Machine-learning estimates for known or invented materials:

zinc oxide (10-10)/Zn3Mo2O9(001) heterojunction by ML-r2SCAN+rVV10 with HSE06 band edges => valence offset (film less substrate) 0.45 eV
Ge2SiSe6 (Ibam) by ML-HSE06 => electronic permittivity 6.01
crystalline W3Au gate on amorphous hafnium oxide by ML-r2SCAN (remark: a learned potential made the glass) => unrelaxed work of separation 2.71 J/m²
ordered MgSb0.125As0.875 (F-43m), point defect Li_Mg by ML-DD-RSH-CAM (remark: further charges may be stable) => transition level above valence band (0/-1) 0.27 eV
Ti3GeC4(211) surface (Pm-3m) by ML-r2SCAN => work function 4.10 eV
In3Mn gate on amorphous hafnium oxide by ML-r2SCAN (remark: a learned potential made the glass) => unrelaxed work of separation 0.50 J/m²
Nb2PtRh3 (P63/mmc), neutral Nb vacancy, Nb-rich by ML-r2SCAN => formation energy 2.53 eV
Mn2PbO5(100) surface (P-1) by ML-r2SCAN+rVV10 => ionization potential 4.88 eV
amorphous Al0.8P0.2O1.7/Si3Ge stack by ML-r2SCAN with hybrid band edges (remark: a learned potential made the glass; this method failed a lab check) => electron barrier 2.46 eV
Cs2AgInF6 (Cmmm) by ML-r2SCAN => electronic permittivity by r2SCAN 2.50
CaHgZn2S4 (I-42m), point defect Ca_Zn, in the growth that favours it most by ML-r2SCAN with HSE06 band edges (remark: further charges may be stable) => formation energy with Fermi level in mid gap 0.53 eV
Nb6In2SnAs3 (Fmm2) by ML-r2SCAN => plasma frequency 2.39 eV